compound	symmetry	method	R(550 nm) [%]
Ca₂AuAl₇	P4mm	ML-r²SCAN	61